These calculated values have been blurred a little, so none is exact.

This section concerns β-In0.25Ga1.75O3/β-Al0.5In0.25Ga1.25O3, (010) orientation, at the in-plane lattice constant of β-In0.25Ga1.75O3, whose conduction band discontinuity ΔEc (positive if higher in β-Al0.5In0.25Ga1.25O3) in approximate dielectric-dependent hybrid with spin–orbit coupling is about 0.51 eV.
The conduction band discontinuity ΔEc (positive if higher in La0.5Y0.5ScO3) obtained with approximate dielectric-dependent hybrid with spin–orbit coupling for PbSnO3/La0.5Y0.5ScO3, (001) orientation, at the in-plane lattice constant of La0.5Y0.5ScO3 (remark: this method failed a lab check: barrier for electrons) is about 2.70 eV.
The short answer is that the approximate HSE06 with spin–orbit coupling conduction band discontinuity ΔEc (positive if higher in AlAs0.125Sb0.875) for InAs/AlAs0.125Sb0.875, (001) orientation, at the in-plane lattice constant of InAs is 1.37 eV.
For In0.9375Ga0.0625As/In0.3125Al0.25Ga0.4375As0.3125Sb0.6875, (001) orientation, at the in-plane lattice constant of In0.9375Al0.0625As, the approximate HSE06 with spin–orbit coupling conduction band discontinuity ΔEc (positive if higher in In0.3125Al0.25Ga0.4375As0.3125Sb0.6875) is about 0.6 eV.
Approximate HSE06 with spin–orbit coupling predicts the conduction band discontinuity ΔEc (positive if higher in ZnSe0.5625Te0.4375) for Hg0.625Zn0.0625Cd0.3125S/ZnSe0.5625Te0.4375, (001) orientation, at the in-plane lattice constant of InP to be about 1.46 eV.
Next is InP/InAs0.4375P0.5625, (001) orientation, at the in-plane lattice constant of In0.5625Ga0.4375As, where approximate HSE06 with spin–orbit coupling puts the conduction band discontinuity ΔEc (positive if higher in InAs0.4375P0.5625) at -0.26 eV.
As for InAs/GaSb on Al0.125Ga0.875Sb(110), the conduction band discontinuity ΔEc (positive if higher in GaSb) with approximate HSE06 with spin–orbit coupling comes out at about 0.90 eV.
Based on approximate HSE06 with spin–orbit coupling, the conduction band discontinuity ΔEc (positive if higher in In0.9375Al0.0625P) for In0.875Al0.125As0.1875P0.8125/In0.9375Al0.0625P, (001) orientation, at the in-plane lattice constant of InP is estimated at about 0.0 eV.
Evaluating the conduction band discontinuity ΔEc (positive if higher in MgSe0.9375Te0.0625) for Hg0.4375Mg0.5625S0.75Te0.25/MgSe0.9375Te0.0625, (001) orientation, at the in-plane lattice constant of InP with approximate HSE06 with spin–orbit coupling gives about 1.12 eV.
The approximate HSE06 with spin–orbit coupling conduction band discontinuity ΔEc (positive if higher in Al0.6875Ga0.3125As0.6875P0.3125) for Ge/Al0.6875Ga0.3125As0.6875P0.3125 on Ge(110) (remark: this method failed a lab check: barrier for electrons) is 0.09 eV.
At the approximate HSE06 with spin–orbit coupling level, the conduction band discontinuity ΔEc (positive if higher in ZnSe) for Zn0.5625Cd0.4375S0.3125Se0.6875/ZnSe on GaAs(001) is about 0.31 eV.
